At the ML-r2SCAN with HSE06 band edges level, Li incorporated on the Zn sublattice (LiZn) in GaZn2CuSe4 [I-42m] (remark: further charges may be stable) shows an acceptor ionization energy (0/-1) of 0.08 eV.
At the ML-r2SCAN+rVV10 with HSE06 band edges level, AlAs (110) on a BaAu2O4 (112) substrate shows a valence band offset of AlAs with respect to BaAu2O4 of 1.18 eV.